| Compound | Symmetry | System | Method | Result |
|---|---|---|---|---|
| Ca3Ti2VN6 | P-1 | - | ML-DFT-r2SCAN | direction-averaged phonon thermal conductivity of the isotopically pure crystal at 300 K from the Boltzmann transport equation with r2SCAN 4.3 W m-1 K-1 |
| GdNbCuAsO7 | C2, no. 5 | temperature: 300 | ML-DFT-r2SCAN | direction-averaged phonon thermal conductivity of the isotopically pure crystal at 300 K from the Boltzmann transport equation with r2SCAN 2.37 W m-1 K-1 |
| Cs3BiTe3 | P213 | at 300 K | ML-r2SCAN+rVV10 | isotopically pure lattice thermal conductivity 0.240 W m-1 K-1 |
| CsGe4TbSe6 | Pm, no. 6 | temperature: 300 | ML-r2SCAN+rVV10 | direction-averaged phonon thermal conductivity of the isotopically pure crystal at 300 K from the Boltzmann transport equation with r2SCAN 0.98 W m-1 K-1 |
| Mg2SnGeAs4 | I-4, no. 82 | - | ML-DFT-r2SCAN | direction-averaged phonon thermal conductivity of the isotopically pure crystal at 300 K from the Boltzmann transport equation with r2SCAN 13.5 W m-1 K-1 |
| Ir2(SeO3)3 | P63/m, no. 176 | temperature: 300 K | ML-DFT-r2SCAN | isotopically pure lattice thermal conductivity 5.8 W m-1 K-1 |
| LiIn2AsTe2 | Cmc21, no. 36 | temperature: 300 K | ML-r2SCAN+rVV10 | isotopically pure lattice thermal conductivity 4.8 W m-1 K-1 |
| Ba2YAuS6 | Fm-3m | at 300 K | ML-DFT-r2SCAN | isotopically pure lattice thermal conductivity 1.64 W m-1 K-1 |